These calculated values have been blurred a little, so none is exact.

In the case of N migration by the vacancy mechanism in SiC (F-43m, 3C, on C's site, paired with a vacancy of C, charge +2, unpaired electrons: 1), the highest transition-state energy among solute hops from approximate r2SCAN meta-GGA is about 4.39 eV.
Approximate HSE06 + SOC conduction band offset ΔEc (positive if lower in the first layer) for In0.375Al0.625Sb/In0.875Ga0.125As on InAs(001): -1.6 eV.
Result for titanium-vacancy-assisted migration of titanium-site silicon in hcp Ti, approximate r2SCAN meta-GGA level, solute-vacancy binding energy (positive when binding is favorable): 0.10 eV.
Going by approximate r2SCAN+rVV10 with HSE06 band edges, the valence band offset ΔEv (positive if lower in the substrate) for Bi₂Se₃(0001) [R3̄m] on top of SnSe₂(0001) [P3̄m1] should be about 0.5 eV.
Checked the approximate r2SCAN with HSE06 band edges p-type SBH for the SiGe(110)–TiP interface (remark: this method failed its lab check) and got about -0.3 eV.
Approximate PBE0 predicts the ε(4-/3-) − Ev for a silicon monovacancy in orthorhombic Si₂N₂O (Cmc2₁, orthorhombic) (remark: v_Si(-3) may not be converged; v_Si(-4) may not be converged; v_Si can rearrange into a lower defect) to be 5.01 eV.
Approximate r2SCAN (VASP, relaxed) | substitutional Sn on Si site 1 (3 Ti and 3 Si neighbors) in layer 1 of the a-Ti₀.₅₀Si₀.₅₀/Si interface (sample 7) | segregation energy E_seg from the bulk | -0.9 eV
In the approximate r2SCAN meta-GGA description of a film of largely disordered Al₃Ni on Al₂O₃ (remark: a learned potential made the glass), the work of separation W_sep without relaxation is about 2.11 J/m2.
